Estimated by a model fitted to DFT

Calculations on the Be_Al–Al_i complex in α-Al2O3 with ML-HSE yield a pairing energy (positive means attraction) for (Be_Al–Al_i)^{-} from Be_Al^{-} + Al_i^{0} of 1.64 eV. With ML-HSE, we obtain for the Al_Ga–Ca_Ga complex in GaAs a pairing energy (positive means attraction) for neutral pair from neutral constituents of 0.01 eV. With ML-HSE, we obtain for the F_O–Cu_i complex in monoclinic HfO2 a pairing energy (positive means attraction) for (F_O–Cu_i)^{0} from F_O^{+} + Cu_i^{-} of 0.63 eV.